Estimates from a network trained on simulations:

compound & symmetry & functional & lowest plasmon energy [eV] \\
\hline
NiMg$_3$Si$_3$ & C2/m & ML-r²SCAN & 16 \\
Pd$_2$MgCaGe$_2$ & P4mm & ML-r²SCAN & 14 \\